Output of a DFT surrogate

NaGd9TaSe9N5 (P-1, triclinic) by ML-r2SCAN+rVV10 -> elastic modulus c33 115 GPa